Estimates for ideal, clean interfaces

When P63/mmc WS2(0001) on Pmc21 ScAlN2(110) [wurtzite (10-10)] is calculated with estimated r2SCAN+rVV10, the work of separation is 0.58 J/m^2.
We ran estimated r2SCAN+rVV10 on Ca(001) on a B-terminated MgB2(10−14) (aluminium diboride structure) substrate (remark: this method has passed no lab check, and failed one on pairs that react) and found that its work of separation is 1.92 J/m^2.
We ran estimated r2SCAN+rVV10 on ScPd3(100)/BAs(110) (remark: this method failed a lab check: work of separation) and found that its work of separation is 2.42 J/m^2.
When YB2(10-10)/DyCl3(010) is calculated with estimated r2SCAN+rVV10 (remark: this method failed a lab check: work of separation), the work of separation is 1.31 J/m^2.